AgCu$_{3}$Pd$_{2}$ (space group C2/m) | ML-r2SCAN meta-GGA | reflectivity at 450 nm 56 %
BeHg$_{4}$Mg$_{3}$Te$_{8}$ (space group P312) | ML-r2SCAN and r2SCAN+rVV10 | α$_{el}$ 82 Å³ per formula unit
LaZn (space group P63/mmc) | ML-r2SCAN meta-GGA | absorptive part of the interband relative permittivity at 0.75 eV 57
Ca4Ag2Co (space group R-3m) | ML-r2SCAN meta-GGA | energy width ΔE of the hyperbolic window 0.00 eV